# Neural-network predictions for materials that may not exist

Hg0.5Cd0.5Te/Zn0.3125Cd0.6875Te on ZnTe(001)
functional: ML-HSE06 with spin–orbit coupling
predicted energy gap of Zn0.3125Cd0.6875Te: 1.36 eV

ZnSeTe (68.75% Te)/gallium arsenide heterojunction, (001) orientation, at the in-plane lattice constant of InP
functional: ML-HSE06 with spin–orbit coupling
predicted energy gap of GaAs: 0.67 eV

magnesium sulfide/GaAsP (18.75% P) heterojunction, (001) orientation, at the in-plane lattice constant of GaAs
functional: ML-HSE06 with spin–orbit coupling
predicted energy gap of GaAs0.8125P0.1875: 1.48 eV

InGaAs (68.75% In)/Si0.09375Ge0.78125Sn0.125 heterojunction, (001) orientation, at the in-plane lattice constant of InP
functional: ML-HSE06 with spin–orbit coupling
predicted energy gap of Si0.09375Ge0.78125Sn0.125: 0.295 eV

SiGe (93.75% Ge)/germanium heterojunction, (001) orientation, at the in-plane lattice constant of Ge
functional: ML-HSE06 with spin–orbit coupling
predicted energy gap of Ge: 0.72 eV

gallium nitride/In0.125Al0.125Ga0.75N heterojunction, (10−10) orientation, at the in-plane lattice constant of GaN
functional: ML-HSE06 with spin–orbit coupling
predicted energy gap of In0.125Al0.125Ga0.75N: 3.01 eV

InGaAs (37.5% In)/In0.25Al0.3125Ga0.4375As heterojunction, (001) orientation, at the in-plane lattice constant of GaAs
functional: ML-HSE06 with spin–orbit coupling
predicted energy gap of In0.25Al0.3125Ga0.4375As: 1.46 eV

Al0.625Ga0.375As0.8125Sb0.1875/In0.375Al0.3125Ga0.3125P on GaAs(001)
functional: ML-HSE06 with spin–orbit coupling
predicted energy gap of In0.375Al0.3125Ga0.3125P: 2.12 eV

ZnSSe (93.75% Se)/Al0.875Ga0.125As0.25P0.75 heterojunction, (001) orientation, at the in-plane lattice constant of In0.1875Ga0.8125As
functional: ML-HSE06 with spin–orbit coupling
predicted energy gap of Al0.875Ga0.125As0.25P0.75: 1.76 eV

AlGaSb (6.25% Al)/indium arsenide heterojunction, (110) orientation, at the in-plane lattice constant of AlSb
functional: ML-HSE06 with spin–orbit coupling
predicted energy gap of InAs: 0.187 eV

Al0.0625Ga0.9375P/GaP on In0.0625Al0.9375P(110)
functional: ML-HSE06 with spin–orbit coupling
predicted energy gap of GaP: 2.16 eV

GaAsSb (93.75% Sb)/In0.625Al0.375As0.4375P0.5625 heterojunction, (001) orientation, at the in-plane lattice constant of InAs
functional: ML-HSE06 with spin–orbit coupling
predicted energy gap of In0.625Al0.375As0.4375P0.5625: 1.15 eV

indium phosphide/In0.5625Ga0.4375As0.3125P0.6875 heterojunction, (001) orientation, at the in-plane lattice constant of InP
functional: ML-HSE06 with spin–orbit coupling
predicted energy gap of In0.5625Ga0.4375As0.3125P0.6875: 1.13 eV

magnesium selenide/In0.4375Al0.125Ga0.4375As0.5P0.5 heterojunction, (001) orientation, at the in-plane lattice constant of In0.4375Al0.5625As
functional: ML-HSE06 with spin–orbit coupling
predicted energy gap of In0.4375Al0.125Ga0.4375As0.5P0.5: 1.29 eV

ZnO/In0.1875Al0.4375Ga0.375N on ZnO(0001)
functional: ML-HSE06 with spin–orbit coupling
predicted energy gap of In0.1875Al0.4375Ga0.375N: 3.10 eV

Hg0.625Zn0.375S0.8125Te0.1875/AlAs on GaAs(001)
functional: ML-HSE06 with spin–orbit coupling
predicted energy gap of AlAs: 1.99 eV

HgZnS (68.75% Hg)/GaAs0.0625P0.75Sb0.1875 heterojunction, (001) orientation, at the in-plane lattice constant of ZnSe
functional: ML-HSE06 with spin–orbit coupling
predicted energy gap of GaAs0.0625P0.75Sb0.1875: 1.58 eV

InAsSb (6.25% Sb)/In0.25Ga0.75As0.375Sb0.625 heterojunction, (001) orientation, at the in-plane lattice constant of Al0.0625Ga0.9375Sb
functional: ML-HSE06 with spin–orbit coupling
predicted energy gap of In0.25Ga0.75As0.375Sb0.625: 0.279 eV

AlAsSb (25% Sb)/germanium heterojunction, (001) orientation, at the in-plane lattice constant of In0.25Ga0.75As
functional: ML-HSE06 with spin–orbit coupling
predicted energy gap of Ge: 0.530 eV

InAs0.9375Sb0.0625/In0.3125Al0.4375Ga0.25Sb on GaSb(001)
functional: ML-HSE06 with spin–orbit coupling
predicted energy gap of In0.3125Al0.4375Ga0.25Sb: 0.98 eV

germanium/InAlAs (50% In) heterojunction, (001) orientation, at the in-plane lattice constant of AlAs0.8125P0.1875
functional: ML-HSE06 with spin–orbit coupling
predicted energy gap of In0.5Al0.5As: 1.48 eV

InAlP (37.5% In)/AlGaAs (93.75% Al) heterojunction, (001) orientation, at the in-plane lattice constant of GaP
functional: ML-HSE06 with spin–orbit coupling
predicted energy gap of Al0.9375Ga0.0625As: 1.59 eV

AlAsSb (12.5% Sb)/AlGaAs (81.25% Al) heterojunction, (001) orientation, at the in-plane lattice constant of In0.125Ga0.875P
functional: ML-HSE06 with spin–orbit coupling
predicted energy gap of Al0.8125Ga0.1875As: 1.70 eV

In0.25Al0.3125Ga0.4375N/In0.125Al0.125Ga0.75N heterojunction, (0001) orientation, at the in-plane lattice constant of GaN
functional: ML-HSE06 with spin–orbit coupling
predicted energy gap of In0.125Al0.125Ga0.75N: 2.92 eV

GaAs0.0625P0.375Sb0.5625/Al0.25Ga0.75As0.375Sb0.625 on AlAs0.375Sb0.625(001)
functional: ML-HSE06 with spin–orbit coupling
predicted energy gap of Al0.25Ga0.75As0.375Sb0.625: 0.90 eV

In0.375Ga0.625As0.4375Sb0.5625/In0.625Al0.1875Ga0.1875As0.75Sb0.25 heterojunction, (001) orientation, at the in-plane lattice constant of GaSb
functional: ML-HSE06 with spin–orbit coupling
predicted energy gap of In0.625Al0.1875Ga0.1875As0.75Sb0.25: 0.424 eV

SiGe (96.875% Ge)/SiGe (37.5% Ge) heterojunction, (001) orientation, at the in-plane lattice constant of Si
functional: ML-HSE06 with spin–orbit coupling
predicted energy gap of Si0.625Ge0.375: 0.85 eV

CdSe/In0.75Al0.25P on GaAs(001)
functional: ML-HSE06 with spin–orbit coupling
predicted energy gap of In0.75Al0.25P: 2.02 eV

SiGe (56.25% Ge)/SiGe (75% Ge) heterojunction, (001) orientation, at the in-plane lattice constant of Si
functional: ML-HSE06 with spin–orbit coupling
predicted energy gap of Si0.25Ge0.75: 0.601 eV

GaAsSb (12.5% Sb)/InAlAs (6.25% In) heterojunction, (001) orientation, at the in-plane lattice constant of In0.125Ga0.875As
functional: ML-HSE06 with spin–orbit coupling
predicted energy gap of In0.0625Al0.9375As: 1.95 eV

In0.0625Al0.9375As/Zn0.625Mg0.375Se on Al0.9375Ga0.0625As(110)
functional: ML-HSE06 with spin–orbit coupling
predicted energy gap of Zn0.625Mg0.375Se: 2.68 eV

In0.75Al0.25As/In0.4375Al0.5625As on InP(001)
functional: ML-HSE06 with spin–orbit coupling
predicted energy gap of In0.4375Al0.5625As: 1.53 eV